{"compound": "hexagonal Sr4OF6", "space_group": "#186", "method": "ML-r2SCAN shifted to the HSE06 gap", "Abbe number": 68}
{"compound": "rhombohedral Lu2(CN2)3", "space_group": "#167", "method": "ML-r2SCAN shifted to the HSE06 gap", "Abbe number": 27.9}
{"compound": "monoclinic NiP2O6", "space_group": "#15", "method": "ML-r2SCAN+U shifted to the HSE06 gap", "Abbe number": 72}
{"compound": "rhombohedral K3AgTe2", "space_group": "#167", "method": "ML-r2SCAN+rVV10 shifted to the HSE06 gap", "Abbe number": 10.1}
{"compound": "tetragonal GdBi(PO4)2", "space_group": "#119", "method": "ML-r2SCAN shifted to the HSE06 gap", "Abbe number": 48.0}
{"compound": "rhombohedral PuH2Br", "space_group": "#166", "method": "ML-r2SCAN+rVV10 shifted to the HSE06 gap", "Abbe number": 18.0}
{"compound": "Cs6K7NaCd4H6Cl16", "space_group": "P-1", "method": "ML-r2SCAN shifted to the HSE06 gap", "Abbe number": 36.1}
{"compound": "orthorhombic Cs2Fe2As3O8F7", "space_group": "#41", "method": "ML-r2SCAN+U shifted to the HSE06 gap", "Abbe number": 32.7}
{"compound": "tetragonal K4BeLaSi4O12Cl", "space_group": "#82", "method": "ML-r2SCAN shifted to the HSE06 gap", "Abbe number": 65}
{"compound": "triclinic C28H30P4O4", "space_group": "#2", "method": "ML-r2SCAN+rVV10 shifted to the HSE06 gap", "Abbe number": 25.0}
{"compound": "orthorhombic K3Al2(PO4)3", "space_group": "#33", "method": "ML-r2SCAN shifted to the HSE06 gap", "Abbe number": 84}
{"compound": "Rb2SeO3", "space_group": "P21/c", "method": "ML-r2SCAN+rVV10 shifted to the HSE06 gap", "Abbe number": 41.0}
{"compound": "Rb3Pb2PS6", "space_group": "C2/m", "method": "ML-r2SCAN+rVV10 shifted to the HSE06 gap", "Abbe number": 9.4}
{"compound": "La3FeTmSe7", "space_group": "P63", "method": "ML-r2SCAN shifted to the HSE06 gap", "Abbe number": 12.8}
{"compound": "monoclinic La3YGa4O12", "space_group": "#6", "method": "ML-r2SCAN shifted to the HSE06 gap", "Abbe number": 45.2}
{"compound": "tetragonal Ca3MnO5", "space_group": "#140", "method": "ML-r2SCAN+U shifted to the HSE06 gap", "Abbe number": 12.8}
{"compound": "monoclinic NaHoP2O7", "space_group": "#14", "method": "ML-r2SCAN shifted to the HSE06 gap", "Abbe number": 75}
{"compound": "orthorhombic Ti3H9Cl3MnN2O2", "space_group": "#29", "method": "ML-r2SCAN+U+rVV10 shifted to the HSE06 gap", "Abbe number": 15.3}
{"compound": "hexagonal Ca4OCl6", "space_group": "#186", "method": "ML-r2SCAN shifted to the HSE06 gap with spin–orbit coupling", "Abbe number": 44.2}
{"compound": "orthorhombic CsRbB2As2O7", "space_group": "#44", "method": "ML-r2SCAN shifted to the HSE06 gap", "Abbe number": 38.9}
{"compound": "monoclinic KTa(PO4)2", "space_group": "#15", "method": "ML-r2SCAN shifted to the HSE06 gap", "Abbe number": 38.2}
{"compound": "MnSrF4", "space_group": "C2", "method": "ML-r2SCAN+U+rVV10 shifted to the HSE06 gap", "Abbe number": 81}
{"compound": "RaMg(CO3)F2", "space_group": "P63/m", "method": "ML-r2SCAN shifted to the HSE06 gap", "Abbe number": 82}
{"compound": "triclinic Sn(OCN)2", "space_group": "#2", "method": "ML-r2SCAN+rVV10 shifted to the HSE06 gap", "Abbe number": 14.5}